Estimated by a model fitted to DFT

Crystal  Space group  System  Method  Remark  Result
molybdenite (moly disulfide)  P6$_{3}$/mmc  B substitutional on Mo paired with a P substitutional on S  ML-predicted HSE06  shallow levels aren't counted  triple acceptor level (3-/2-) below E$_{c}$ 0.2 eV
β-Si3N4  P63/m  Sr on Si's site next to interstitial Mn  estimated HSE06  shallow levels aren't counted  acceptor level (-/0) below E$_{c}$ 2.88 eV
rutile germanium(IV) oxide  -  Be interstitial paired with a C interstitial  estimated HSE06  shallow levels aren't counted  double donor level (+/2+) below E$_{c}$ 0.39 eV
α-gallium mononitride  -  Na substitutional on Ga paired with a F interstitial  ML-predicted HSE06  shallow levels aren't counted  donor level (0/+) below E$_{c}$ 2.79 eV
monoclinic zirconium(IV) oxide  P2$_{1}$/c  Mg substitutional on Zr paired with a K interstitial  ML-HSE06  shallow levels aren't counted  transition level (-/+) below E$_{c}$ 4.08 eV
zinc-blende carborundum  -  Sn substitutional on C paired with a Sn substitutional on Si  ML-estimated HSE06  shallow levels aren't counted  donor level (0/+) below E$_{c}$ 1.34 eV
baddeleyite-type hafnium(IV) oxide  -  As substitutional on Hf paired with a Cu interstitial  ML-predicted HSE06  shallow levels aren't counted  transition level (4-/2-) below E$_{c}$ 0.36 eV
monoclinic hafnium zirconate (HfZrO$_{4}$)  Pc  Be substitutional on Zr paired with a Zr-site vacancy, chemically ordered alloy  ML-estimated HSE06  shallow levels aren't counted  double acceptor level (2-/-) below E$_{c}$ 3.95 eV
ZrSiO4  I41/amd  Mg on Zr's site next to interstitial C  ML-HSE06  shallow levels aren't counted  transition level (4-/2-) below E$_{c}$ 0.81 eV
alpha-quartz silicon(IV) oxide  P3$_{2}$21  As substitutional on Si paired with a Hf substitutional on Si  ML-estimated HSE06  shallow levels aren't counted  transition level (-/+) below E$_{c}$ 3.66 eV
rutile tin(IV) oxide  P4$_{2}$/mnm  Cl substitutional on O paired with a N substitutional on O  ML-estimated HSE06  shallow levels aren't counted  transition level (5+/6+) below E$_{c}$ 2.51 eV
h-boron nitride  -  Fe interstitial paired with a Ni interstitial  surrogate HSE06  shallow levels aren't counted  acceptor level (-/0) below E$_{c}$ 0.96 eV
w-aluminium nitride  -  Mg substitutional on Al paired with a Mo substitutional on Al  ML-predicted HSE06  shallow levels aren't counted  double acceptor level (2-/-) below E$_{c}$ 0.4 eV